The numbers that follow are not calculations or measurements: all are machine-learned estimates of what the specified method would give. Some random noise has been added.

Estimated solute segregation energy (energy with the dopant at its preferred interface site less that with it in the semiconductor) for a single S interstitial sitting between the TiB2 film and the Ge(001) surface (remark: an idealized interface) (surrogate r2SCAN): -2.4 eV.
According to surrogate HSE06, the pair binding energy (energy of the isolated neutral defects minus that of the neutral pair) for Nb on the Mg sublattice paired with the Hf-on-Mg substitution at nearest-neighbour distance in rock-salt MgO equals 2.3 eV.
Q: What is the surrogate r2SCAN+rVV10 relaxed work of adhesion for a film of Nb(110) on BaO-ended BaTiO3(001) (cubic perovskite structure) with N at an areal density of 9.5 nm^-2 at the interface (remark: this method failed a lab check: a work of adhesion's change between two substrates)? A: 1.3 J/m2.
With exchange and correlation described by surrogate r2SCAN, the film-substrate work of separation (including relaxation, with the impurity remaining on the surface where it is more stable) for Rh(111) deposited over 6.7 atoms of Al per square nanometre on La2SiO5(100) (X1 oxyorthosilicate structure) (remark: not checked against measurements) is about 0.8 J/m2.
The table lists the surrogate r2SCAN best-site segregation energy (interface minus semiconductor interior) for Si on the Ge sublattice at the plane of contact between BaSi and Ge(111) (remark: an idealized interface) as 0.4 eV.
For substitutional Fe in the first coordination shell of the Sn_Ge substitutional defect in germanium, the binding energy (energy released when two neutral defects form a neutral pair) expected from surrogate HSE06 is 0.5 eV.
When the Zn interstitial at the Si(110) face beneath a layer of HfGa3 (relaxed from COD 1522705) (remark: an idealized interface) is treated with surrogate r2SCAN, the solute segregation energy (energy with the dopant at its preferred interface site less that with it in the semiconductor) is -1.84 eV.
In surrogate HSE06, the association energy (energy released on pairing, with all species neutral) associated with P at a site normally held by Zn and an extra Pd atom between lattice sites in adjacent positions in the zinc-blende ZnSe lattice is about 2.47 eV.
Question: For the Sc interstitial directly beside Be at a site normally held by La in La2O3 (remark: all defects neutral), what is the defect-pair binding energy in surrogate HSE06? Answer: 6.1 eV.
Going by surrogate r2SCAN+rVV10, the relaxed separation work for Rh(111) on β-gallia-type Ga2O3(010) with N at an areal density of 3.6 nm^-2 trapped beneath the film (remark: this method failed a lab check: a work of adhesion's change between two substrates) should be 1.2 J/m².
The surrogate HSE06 data give the pair binding energy (energy of the isolated neutral defects minus that of the neutral pair) for the Cl-on-Si substitution next to the Zr_i defect in Si (Fd-3m) as 2.4 eV.
For a substitutional Ga atom placed at the Pt7Cu-on-Si(110) interface (remark: an idealized interface), the surrogate r2SCAN segregation energy (best interface site versus semiconductor bulk, negative values favour pile-up) is -1.0 eV.
